Right, the ML-estimated thermal conductivity of Mn0.11Cd0.89Se is 4.5 W/mK.